Machine-learning estimates, not calculations

CaSO₄(100)/La₂O₂Te(101) / ML-r²SCAN+rVV10 / work of separation (WoS): 0.5 J m-2
Co₂FeGa(100)/La₂O₂S(011̄1) / ML-r²SCAN+rVV10 (remark: this method failed a lab check: work of separation) / work of separation (WoS): 1.5 J m-2